Rough figures, taken from calculations and perturbed at random

approximate HSE06 gives a nearest-neighbor pair of a S atom occupying a C site and Mg substituting for Si in 4H-SiC a +1/0 thermodynamic level (from VBM) of 0.03 eV.
approximate HSE06 gives Sn on the Si sublattice immediately neighbouring one In atom in place of a host Si atom in diamond cubic Si in Fd-3m a transition level below conduction band (0/-1) of 0.44 eV.
approximate HSE06 gives C on O's site next to In on Ga's site in β-Ga2O3 in C2/m a -1/-2 ionization level above the VBM of 3.37 eV.
approximate HSE06 gives the nearest-neighbour pair of one C atom in place of a host O atom and Ta on the Hf sublattice in HfO2 in Pca21 (remark: some electrons of C_O–Ta_Hf(-7) may be the host's own; C_O–Ta_Hf(-7) may not be converged; some electrons of Ta_Hf(-5) may be the host's own; Ta_Hf(-5) may not be converged) a reaction energy gain for C_O(-2) + Ta_Hf(-5) → C_O–Ta_Hf(-7) of -0.95 eV.